Approximate values: calculated results with some random noise added.

The entry for the (F_i–C_O) defect complex in monoclinic hafnium dioxide (remark: C_O–F_i can rearrange into a lower defect; the host may rearrange around F_i(0); F_i can rearrange into a lower defect) records the approximate hybrid DFT (HSE06) E_bind (neutral pair from neutral constituents, positive if bound) as about 3.3 eV.
Result for the (Na_i–B_Si) defect complex in α-quartz silicon dioxide (P3_221), approximate hybrid DFT (HSE06) level, transition level ε(+/0) measured from the VBM: 0.58 eV.
With approximate DFT (r2SCAN), the E_m in the (0 1 0) plane (upper bound) for diffusion of interstitial Pd in ordered ferroelectric Hf0.5Zr0.5O2 (q=+2) is about 1.88 eV.
The E_bind (neutral pair from neutral constituents, positive if bound) for In on Sn's site next to In on Sn's site in alpha-SnO (P4/nmm), according to approximate hybrid DFT (HSE06), is 0.46 eV.
The approximate DFT (r2SCAN) prediction for the energy to transfer the dopant from the GaN interior to the interface of Be substituting for Al or Ga at the Al0.25Ga0.75N/GaN(0001) interface (2.85×10¹⁴ atoms/cm²) is 0.0 eV.
Based on approximate PBE0, the transition level ε(4+/2+) measured from the VBM for the (N_O–Ga_Mg) defect complex in rock-salt magnesia (remark: Ga_Mg–N_O(+4) may not be converged) is estimated at 0.61 eV.
Note that the approximate DFT (r2SCAN) monovacancy formation energy for diffusion of the Zr_Ni-V_Ni complex in fcc nickel is 1.86 eV.
Note that the approximate DFT (r2SCAN) E_m in the (1 0 0) plane (upper bound) for diffusion of the In_Zr-V_Zr complex in monoclinic zirconium oxide (q=-5) (remark: The guest and the vacancy have formal charges of one sign, so they may repel, and be kept together only by the definition) is about 2.55 eV.
Note on a-Ti0.50Si0.50/Si interface model 5 with B_Si in plane 5 (site 2, 4 Si in the first shell): bulk-to-site segregation energy with approximate r2SCAN (VASP, relaxed) is about -0.4 eV.
Going by approximate r2SCAN with hybrid band edges, the electron injection barrier for the a-Al0.8Zr0.2O1.37N0.15/GaN interface (remark: a learned potential made the glass; this method failed a lab check: barrier for electrons) should be about 2.60 eV.
The value we adopt for the approximate r2SCAN+rVV10 with HSE06 band edges conduction band discontinuity ΔE_c (positive if higher in BN) of the BN/Mo0.5W0.5S2 vdW heterojunction is about 2.97 eV.
